Estimated by a model fitted to DFT

Formula & Space group & System & Method & Result \\
\hline
CuAu-I ordered InGaAs2 & P-4m2 & vacancy left by a missing Ga atom as a nearest neighbour of substitutional Ni on the Ga site, an ordered alloy & ML-estimated HSE06 & binding energy associated with Ni_Ga(-1) + v_Ga(-2) → Ni_Ga–v_Ga(-3) -0.31 eV \\
α-Al2O3 & - & complex of Li at a site normally held by Al and the C_O substitutional defect at nearest-neighbour separation & ML-estimated HSE06 & binding energy (positive if they attract) (C_O(+4) + Li_Al(0) → C_O–Li_Al(+4)) 5.61 eV \\
wurtzite ZnO & P63mc & Si at a Zn site next to a Fe atom at an interstitial site & surrogate HSE06 & reaction energy gain for Si_Zn(+2) + Fe_i(+1) → Si_Zn–Fe_i(+3) -1.07 eV \\
HfZrO4 & Pc & nearest-neighbour configuration of La occupying one Zr site and the Se_O substitutional defect, an ordered alloy & surrogate HSE06 & association energy for La_Zr(+1) + Se_O(+6) → La_Zr–Se_O(+7) 1.42 eV \\
zinc-blende ZnSe & - & nearest-neighbor pair of substitutional P on the Se sublattice and substitutional P on the Se sublattice & ML-HSE06 & binding energy (attraction positive) for P_Se(-1) + P_Se(-1) → P_Se–P_Se(-2) -0.17 eV \\
quartz-type GeO2 & - & Ca on the Ge site paired with Sc on the Ge site & surrogate HSE06 & binding energy (positive if they attract) (between neutral defects) 1.77 eV \\
monoclinic ZrO2 & - & single Hf atom replacing Zr and a single Cu atom replacing Zr side by side & estimated HSE06 & charge-conserving binding energy for Cu_Zr(-3) + Hf_Zr(0) → Cu_Zr–Hf_Zr(-3) 0.09 eV \\
diamond & - & Al on C's site next to K on C's site & estimated HSE06 & defect-pair binding energy for Al_C(+1) + K_C(+2) → Al_C–K_C(+3) 4.65 eV \\
bulk 2H-WSe2 & - & Hf on the W site next to a Hf_W substitution & ML-HSE06 & fixed-charge binding energy for Hf_W(-1) + Hf_W(-1) → Hf_W–Hf_W(-2) 0.02 eV \\
hexagonal La2O3 & - & Zn on La's site next to a vacancy of O & ML-predicted HSE06 & energy lowering upon pairing, Zn_La(-1) + v_O(0) → Zn_La–v_O(-1) 0.61 eV \\
monoclinic HfO2 & - & Ba in place of one Hf atom paired with Sr in place of one Hf atom & ML-estimated HSE06 & fixed-charge binding energy for Ba_Hf(-2) + Sr_Hf(-2) → Ba_Hf–Sr_Hf(-4) -0.38 eV \\
alpha-CaF2 & - & Al substituting for Ca paired with Si on the F site & surrogate HSE06 & association energy for Al_Ca(+1) + Si_F(0) → Al_Ca–Si_F(+1) 1.9 eV \\